Values estimated by a neural network for materials that may not exist (not simulated directly)

* GaBN2 (space group P-4m2): ML-r2SCAN meta-GGA mean linear thermal expansion at 300 K 3.6 ppm/K
* cubic In3AlAs4 (space group P-43m, #215), substitutional vanadium impurity at the In site: ML-HSE06 hybrid DFT (remark: further charges may be stable) transition level above valence band (0/-1) 1.09 eV